Neural-network predictions for real and hypothetical materials (not calculations):

We ran an ML model of the study of a defect (r2SCAN+rVV10, against HSE06's band edges, with one trapped carrier's self-interaction removed) on Mo on Cl's site in Si2AsPCl2 in P3 (remark: further charges may be stable) and found that its ΔEf of the defect at midgap under optimal growth conditions for its formation is 3.6 eV. We ran ML-DFT (r2SCAN) on HfZr8Ge4Te2C4 in I4mm and found that its formation enthalpy is -0.9 eV per atom. We ran ML-r2SCAN+rVV10 on a (102)-oriented surface of Cd4TeOS2 in I-42m and found that its VBM depth below vacuum is 5.9 eV. When a neutral vacancy on the oxygen sublattice (V_{O}) in Sr3Hf2O7 in Cmcm (O-rich growth conditions) is calculated with ML-r2SCAN+U, the ΔEf is 6.9 eV.